1. P3̄m1 Cs₂PtC₂(101̄0) on a P2/c ZnWO₄(010) substrate: ML-r²SCAN+rVV10 with HSE06 band edges valence band step from ZnWO₄ to Cs₂PtC₂ 4.17 eV
2. Fe2GeSe3 (space group Imm2): ML-PBEsol with spin–orbit coupling bulk resistivity at room temperature 100 μΩ·cm
3. Pa₅Ba₅O₁₇ (space group Pnnm), neutral Pa-site vacancy, Pa-rich: ML-r²SCAN formation enthalpy 4.39 eV
4. Ta₀.₅₁Si₀.₄₃Ba₀.₀₆O₂.₁₉₅ glass: ML-r²SCAN (remark: a learned potential made the glass) static relative permittivity 10.1